ML-r²SCAN predicts that Zn4MnTe5 [#8] has an electronic contribution to the dielectric constant from r2SCAN of 7.5.

ML-r²SCAN gives the (110) surface of MgRuIrO6 [I4mm] a work function φ of 6.4 eV.

ML-G0W0 with spin-orbit coupling gives Bi12ZrO20 [#197] a predicted electronic band gap of 3.5 eV.

ML-HSE predicts that Ni3Pt5Se8 [P2/m] has an E_f of -0.5 eV per atom.

ML-r2SCAN+rVV10 predicts that melt-quenched amorphous Se65Sb19Ge16 (remark: a learned potential made the glass) has a Young's modulus of 16 GPa.

ML-r2SCAN+rVV10 predicts that melt-quenched amorphous Al0.61Si0.39OxNy (N/(N+O) = 0.35) (remark: a learned potential made the glass) has a formation energy E_f of -2.4 eV per atom.

an ML model of a learned potential predicts that melt-quenched amorphous SiO2-MgO-Al2O3 (22.8 mol% MgO and 8.7 mol% Al2O3, balance SiO2) has a density (d) of 2.4 g/cm3.

ML-r2SCAN+rVV10 gives melt-quenched amorphous Nb2O5-doped ZrO2 (22 mol% Nb2O5) (remark: a learned potential made the glass) a formation energy E_f of -3.4 eV per atom.